Estimated by a model fitted to DFT

formula & theory & remark & interfacial work of separation [J/m^2] \\
\hline
tetragonal CuGaS$_{2}$ (110) grown on cubic KCl (110) & surrogate r2SCAN+rVV10 & - & 0.37 \\
Fe (110)/Zr-terminated 211 MAX-type Zr$_{2}$SnC (0001) interface & surrogate r2SCAN+rVV10 & this method has passed no lab check, and failed one on pairs that react & 4.4 \\
tetragonal ZrSiS (001) grown on monoclinic NbAs$_{2}$ (20$\bar{1}$) & surrogate r2SCAN+rVV10 & - & 0.7 \\
orthorhombic Ru$_{5}$Si$_{3}$ (010) grown on monoclinic Sr$_{2}$B$_{2}$O$_{5}$ (001) & surrogate r2SCAN+rVV10 & this method failed a lab check: work of separation & 1.38 \\
tetragonal NbP (001) grown on monoclinic TaS$_{3}$ (10$\bar{2}$) & surrogate r2SCAN+rVV10 & - & 2.76 \\
hexagonal MoSe$_{2}$ (0001) grown on orthorhombic AgCuS (010) & surrogate r2SCAN+rVV10 & - & 0.27 \\
tetragonal Ba$_{2}$Nb$_{5}$O$_{9}$ (001) grown on cubic GeTe (110) & surrogate r2SCAN+rVV10 & this method failed a lab check: work of separation & 1.08 \\
cubic ScS (100) grown on cubic YZn (110) & surrogate r2SCAN+rVV10 & - & 1.26 \\
cubic Laves phase PrPt$_{2}$ (100) grown on monoclinic Pt$_{3}$Si (10$\bar{1}$) & surrogate r2SCAN+rVV10 & - & 3.49 \\
rhombohedral Ca$_{2}$Pt$_{3}$O$_{8}$ (0001) grown on trigonal HfS$_{2}$ (0001) & surrogate r2SCAN+rVV10 & - & 0.55 \\
monoclinic Pt$_{3}$Si (10$\bar{1}$) grown on cubic antiperovskite Ca$_{3}$PN (110) & surrogate r2SCAN+rVV10 & this method failed a lab check: work of separation & 1.81 \\
bcc Li (100) grown on rhombohedral NaYS$_{2}$ (10$\bar{1}$4) & surrogate r2SCAN+rVV10 & this method failed a lab check: work of separation & 0.67 \\
tetragonal Mo$_{2}$B (001) grown on chalcopyrite CaGeN$_{2}$ (001) & surrogate r2SCAN+rVV10 & this method failed a lab check: work of separation & 3.59 \\
P63/mmc PdTe(10-10) on Fd-3m MgAl2O4(110) & surrogate r2SCAN+rVV10 & this method failed a lab check: work of separation & 0.65 \\
R-3m KSmS2(10-14) on Fm-3m KI(110) & surrogate r2SCAN+rVV10 & - & 0.29 \\
hexagonal NiSb (0001) grown on tetragonal MnIr (112) & surrogate r2SCAN+rVV10 & - & 3.67 \\
trigonal La$_{2}$O$_{2}$S (01$\bar{1}$1) grown on rhombohedral KSmS$_{2}$ (10$\bar{1}$1) & surrogate r2SCAN+rVV10 & - & 0.78 \\
Cmcm ScGe2(021) on Pm-3m ScAl3(110) & surrogate r2SCAN+rVV10 & - & 2.5 \\
Ca(111) on Ta2B(101) (CuAl2 structure) & surrogate r2SCAN+rVV10 & this method has passed no lab check, and failed one on pairs that react & 2.3 \\
cubic PdCu$_{3}$ (100) grown on cubic LiCl (100) & surrogate r2SCAN+rVV10 & this method failed a lab check: work of separation & 0.51 \\
fcc Cu (110) grown on chalcopyrite CuInTe$_{2}$ (110) & surrogate r2SCAN+rVV10 & this method failed a lab check: work of separation & 1.73 \\
cubic SrTl (100) grown on trigonal CaMg$_{2}$Sb$_{2}$ (0001) & surrogate r2SCAN+rVV10 & this method failed a lab check: work of separation & 0.96 \\
tetragonal Hf$_{3}$Si$_{2}$ (100) grown on cubic SrCl$_{2}$ (110) & surrogate r2SCAN+rVV10 & this method failed a lab check: work of separation & 1 \\
Fm-3m Al(100) on Fm-3m Rh2P(100) & surrogate r2SCAN+rVV10 & - & 6.05 \\